Estimated by a model fitted to DFT

We ran ML-estimated r²SCAN+rVV10 on Ti3O(0001) grown on AlN(10-10) (remark: this method failed a lab check: work of separation) and found that its ideal work of separation is 3.6 J m⁻².
We ran ML-estimated r²SCAN+rVV10 on Y3Ge4(001) grown on LaRhO3(100) (remark: this method failed a lab check: work of separation) and found that its ideal work of separation is 3.2 J m⁻².
We ran ML-estimated r²SCAN+rVV10 on Fd-3m HfMo2(100) on Fd-3m YRh2(100) and found that its ideal work of separation is 5.7 J m⁻².
We ran ML-estimated r²SCAN+rVV10 on rhombohedral Ga2O3(01-12) grown on polar orthorhombic ZrO2(110) and found that its ideal work of separation is 1.6 J m⁻².
When NbGe2(10-11) grown on Cu(110) is calculated with ML-estimated r²SCAN+rVV10, the ideal work of separation is 2.9 J m⁻².
When TiB2(10-11) grown on YNi2(111) is calculated with ML-estimated r²SCAN+rVV10, the ideal work of separation is 3.5 J m⁻².
We ran ML-estimated r²SCAN+rVV10 on Ba5Ta4O15(0001) grown on SiO2(101) (I-42d) and found that its ideal work of separation is 0.3 J m⁻².
When PtCoO2(0001) grown on cubic GeTe(111) is calculated with ML-estimated r²SCAN+rVV10 (remark: this method failed a lab check: work of separation), the ideal work of separation is 3.5 J m⁻².
We ran ML-estimated r²SCAN+rVV10 on P6/mmm YB2(11-20) on I41/amd Sn(110) and found that its ideal work of separation is 2.2 J m⁻².
When Cu2O(110) grown on rhombohedral LaAlO3(10-14) is calculated with ML-estimated r²SCAN+rVV10, the ideal work of separation is 1.3 J m⁻².
When SrAg5(0001) grown on Tm(0001) is calculated with ML-estimated r²SCAN+rVV10, the ideal work of separation is 2.6 J m⁻².
We ran ML-estimated r²SCAN+rVV10 on SrNbO3(010) grown on Ni3N(10-11) and found that its ideal work of separation is 3 J m⁻².
When C2/m NbAs2(20-1) on Fm-3m HoN(100) is calculated with ML-estimated r²SCAN+rVV10 (remark: this method failed a lab check: work of separation), the ideal work of separation is 1.1 J m⁻².
We ran ML-estimated r²SCAN+rVV10 on LuIr2(110) grown on Nb3Te(110) and found that its ideal work of separation is 6.8 J m⁻².
When Zr2Se(110) grown on Co2Si(100) is calculated with ML-estimated r²SCAN+rVV10, the ideal work of separation is 4.8 J m⁻².
When cubic ZrO2(110) grown on NaBr(110) is calculated with ML-estimated r²SCAN+rVV10, the ideal work of separation is 0.5 J m⁻².